Surrogate-model predictions

## monoclinic HfO₂ (P2₁/c), niobium on the hafnium site next to phosphorus on the oxygen site (Nb_Hf–P_O)
ML-predicted DFT-HSE06 results
binding energy (positive if they attract) (Fermi level at the host's own trapped hole's level): -1.14 eV

## diamond cubic Si, cobalt interstitial next to the lithium interstitial (Coᵢ–Liᵢ)
ML-predicted DFT-HSE06 results
binding energy (positive if they attract) (between neutral defects): 0.27 eV

## monoclinic HfZrO₄ (Pc), hafnium-on-zirconium antisite defect next to iodine on the oxygen site (Hf_Zr–I_O), alloy in an ordered configuration
ML-DFT-HSE06 results
binding energy (positive if they attract) (Hf_Zr(-2) + I_O(-1) → Hf_Zr–I_O(-3)): 0.78 eV

## beta-Ga₂O₃, germanium on the gallium site next to scandium on the gallium site (Ge_Ga–Sc_Ga)
surrogate DFT-HSE06 results
binding energy (positive if they attract) (Fermi level at the host's own trapped hole's level): 0.04 eV

## α-quartz SiO₂, barium on the silicon site next to the carbon interstitial (Ba_Si–Cᵢ)
ML-DFT-HSE06 results
binding energy (positive if they attract) (Ba_Si(-2) + C_i(-2) → Ba_Si–C_i(-4)): -1.37 eV

## monoclinic ZrO₂, hafnium on the zirconium site next to the vanadium interstitial
ML-estimated DFT-HSE06 results
binding energy (positive if they attract) (between neutral defects): 0.05 eV

## Ge-I, substitutional tellurium dopant next to a substitutional vanadium dopant
ML-DFT-HSE06 results
binding energy (positive if they attract) (Te_Ge(+2) + vanadium_Ge(-1) → Te_Ge–vanadium_Ge(+1)): 1.18 eV